Values estimated by a neural network for known or invented materials.

At the ML-DFT-r2SCAN level, KH2AsO4 (space group P-43m, No. 215) shows an electron effective mass of 0.54 electron masses.
According to ML-HSE06 + SOC, GaSb/In0.8125Al0.1875As on In0.25Al0.75As(001) (remark: this method failed a lab check) has a hole barrier from the first layer into the second of 0.92 eV.
At the ML-DFT-HSE06 level, the (112) facet of radium vanadium oxide Ra3V2O7 (space group I4/mmm, No. 139) (from the bulk band edges) shows an ionization energy of 4.21 eV.
According to ML-r2SCAN+rVV10, the (0001) facet of potassium cerium protactinium sulfide K3Ce3PaS8 (space group R-3m, No. 166) has a surface energy of 0.47 J/m².